In2LiBSi (space group Cmce, No. 64)
functional: ML-r2SCAN+rVV10
cohesive energy (E_coh): 3.64 eV atom⁻¹

Ag3Br2F (space group P3m1, No. 156)
functional: ML-r2SCAN+rVV10
predicted Eg^SOC: 0.63 eV

C16H15Cl2NO2S (space group P-1)
functional: ML-r2SCAN+rVV10 shifted to the HSE06 gap
theoretical maximum power conversion efficiency of a 0.5 μm thick solar cell from direct absorption: 0.0 %

RhNi6In (space group Fmmm, No. 69)
functional: ML-r²SCAN
slope of ln(magnetic moment) vs. ln(volume): 1.37

NaZnInSeS2 (space group R3m, No. 160), absolute temperature 300 K
functional: ML-r2SCAN+rVV10
lattice thermal conductivity of a polycrystal with 100 nm grains: 2.24 W m⁻¹ K⁻¹

KTlCaBr6 (space group P312, No. 149)
functional: ML-r2SCAN+rVV10
predicted direct gap Eg,dir with spin-orbit coupling included: 1.93 eV

As2O2F6 (space group P21/c)
functional: ML-HSE06
predicted Eg^SOC: 6.16 eV

MgCuIn (space group P-62m)
functional: ML-r²SCAN
450 nm reflectance: 75.7 %